Estimates, from a fitted model

# ML-estimated total thermal conductivity [W/m·K]; ML-estimated volume per atom V₀ [Å³ per atom]; ML-estimated heat of formation [eV per atom]
Pnma BeGa₁.₉₇Cr₀.₀₃O₄: 11, 9.27, -2.5
La0.6Dy2.4Fe5O12: 3.7, 12.03, -2.6
Ia-3d Ce3Ga5O12: 4.8, 12.49, -2.9
SmLi₃Sb₂: 2.2, 21.7, -0.9
Pnma Tb₂Se₃: 1.3, 24.5, -2.1
BiTbO₃: 1.4, 15.25, -2.5
SrIr₄Sb₁₂: 2.7, 24.2, -0.42
Cmcm CuSiN₂: 17, 10.09, -0.48